Estimates, from a fitted model

Room-temperature ML-estimated thermionic work function of Sn₂SbS₁.₄₇Se₀.₅₃I₃ (Cmcm): 4.88 eV